Surrogate-model predictions for known or invented materials (not calculations):

ML-r²SCAN+rVV10 predicts that CsCu2TaSe4 [R3m] has a stiffness matrix element C33 of 40 GPa. ML-DFT (r2SCAN) gives CoCu3Al4 [P4/mmm, No. 123] a stiffness matrix element C33 of 185 GPa. ML-r²SCAN+rVV10 predicts that CaSbAs2 [C2/m, No. 12] has a stiffness matrix element C33 of 83 GPa. ML-DFT (r2SCAN) predicts that Mn2Al2Ni13Sn2 [P4/mmm, No. 123] has a stiffness matrix element C33 of 237 GPa. ML-DFT (r2SCAN) gives Mg2Al19Zn9Ga6 [P31m, No. 157] a stiffness matrix element C33 of 117 GPa. ML-DFT (r2SCAN) predicts that Bi2S6O21 [P-1, No. 2] has a stiffness matrix element C33 of 54 GPa. ML-DFT (r2SCAN) predicts that Ta8Ni6PtRh5Au [R3m, No. 160] has a stiffness matrix element C33 of 368 GPa. ML-DFT (r2SCAN) predicts that TaCSiPt [Pmmm, No. 47] has a stiffness matrix element C33 of 438 GPa. ML-DFT (r2SCAN) gives BPHIrOs [Pnnm, No. 58] a stiffness matrix element C33 of 452 GPa. ML-DFT (r2SCAN) gives BaNi8Pd4 [I4/m, No. 87] a stiffness matrix element C33 of 214 GPa. ML-DFT (r2SCAN) predicts that Sr3Pt4Ga2 [C2/m, No. 12] has a stiffness matrix element C33 of 114 GPa. ML-DFT (r2SCAN) predicts that V4AuGe2Sb [P-6m2, No. 187] has a stiffness matrix element C33 of 176 GPa. ML-DFT (r2SCAN) predicts that NdBi2Te4I [P-4, No. 81] has a stiffness matrix element C33 of 41 GPa. ML-DFT (r2SCAN) gives Y4ScZn3 [Pmm2] a stiffness matrix element C33 of 97 GPa. ML-DFT (r2SCAN) predicts that Bi3SbO3 [C2/m] has a stiffness matrix element C33 of 63 GPa. ML-r²SCAN+U predicts that Sr3CrSbO7 [I4mm, No. 107] has a stiffness matrix element C33 of 233 GPa. ML-DFT (r2SCAN) predicts that Nb3BP [Cmcm, No. 63] has a stiffness matrix element C33 of 411 GPa. ML-r²SCAN+U gives Ce2MgCoO6 [R-3, No. 148] a stiffness matrix element C33 of 233 GPa. ML-DFT (r2SCAN) gives Ho2MgGe2 [P4/mbm, No. 127] a stiffness matrix element C33 of 148 GPa. ML-DFT (r2SCAN) predicts that Hf3CuPt3AuS8 [Imma] has a stiffness matrix element C33 of 151 GPa. ML-DFT (r2SCAN) gives Y2Pd3CoAl4 [P-4m2, No. 115] a stiffness matrix element C33 of 141 GPa. ML-r²SCAN+rVV10 gives Ca3Sb2 [I-42d, No. 122] a stiffness matrix element C33 of 68 GPa. ML-DFT (r2SCAN) gives Ag2Ga2SSe3 [C2] a stiffness matrix element C33 of 80 GPa. ML-DFT (r2SCAN) predicts that Sr2SeF2 [P-3m1, No. 164] has a stiffness matrix element C33 of 99 GPa. ML-DFT (r2SCAN) predicts that La2Au4NiAl3 [P-4m2, No. 115] has a stiffness matrix element C33 of 133 GPa. ML-DFT (r2SCAN) gives Sc6Ge2AsTe3 [C2/m, No. 12] a stiffness matrix element C33 of 130 GPa. ML-DFT (r2SCAN) predicts that Sc8Pt3Te4S [R-3m, No. 166] has a stiffness matrix element C33 of 127 GPa. ML-DFT (r2SCAN) gives Er5As4 [Pnma] a stiffness matrix element C33 of 137 GPa. ML-DFT (r2SCAN) gives Zr3ScPd2In3 [P-62m, No. 189] a stiffness matrix element C33 of 138 GPa. ML-DFT (r2SCAN) gives Sm2Rh3Sn [R-3m] a stiffness matrix element C33 of 241 GPa. ML-r²SCAN+rVV10 gives RaGaAlSe4 [P4/nbm, No. 125] a stiffness matrix element C33 of 89 GPa. ML-DFT (r2SCAN) predicts that Li4Nb3BrN6 [Pmm2, No. 25] has a stiffness matrix element C33 of 119 GPa.